Crystal	Space group	Functional	Band center of the strongest IR absorption [cm⁻¹]
Ni<sub>2</sub>O<sub>6</sub>TeZn	R3, No. 146	ML-r2SCAN+U and HSE06	508